- AgHg2AlSe4 (No. 121): ML-r2SCAN meta-GGA ion-clamped dielectric constant (r²SCAN) 8.9
- RuS2 (No. 61): ML-HSE06, on the structure from r2SCAN+rVV10 optical dielectric constant ε_∞ calculated with HSE06 12.5
- Y16Al15MoO48 (No. 2): ML-HSE06 hybrid DFT electronic part of the relative permittivity (ε_el) 3.79
- Cs2CdP2O7 (No. 15): ML-HSE06 hybrid DFT electronic part of the relative permittivity (ε_el) 2.60